ML estimates for real and hypothetical materials:

Crystal; Space group; System; Method; Remark; Result
rhombohedral SiP; R-3m; at 300 kelvin; ML-r2SCAN+rVV10; -; isotopically pure lattice thermal conductivity 76 W/(m K)
tetragonal Ca₂HfO₄; I4/mmm; Ca vacancy migration, ion charge: 2, path: the easiest; ML-r2SCAN on a learned potential's paths; -; migration barrier 1.03 eV
rhombohedral Ho₂InMn₃; R-3m; -; ML-r2SCAN; 4f levels left out; estimated band gap 0.00 eV
rhombohedral CuAs₂Cl; R3m; -; ML-r2SCAN+rVV10; -; electron effective mass 0.35 m_e